Learned estimates of DFT results (not simulated directly):

Calculations on PdFeSr2C in P4/mmm with ML-DFT (r2SCAN) yield an absorption of a small sphere in water (700 to 1350 nm) of 6.8 μm²/μm³.
Calculations on C28F26N4Te4 in P-1 with ML-r²SCAN with spin–orbit coupling yield a valence spin splitting coefficient α of 0.000 eV Å.
With ML-r²SCAN with spin–orbit coupling, we obtain for C12H28K2MgN12O22 in P-1 a conduction spin splitting of 0 meV.
Calculations on Dy5Al11 in P4mm with ML-DFT (r2SCAN) yield a reflectance (550 nm) of 59 %.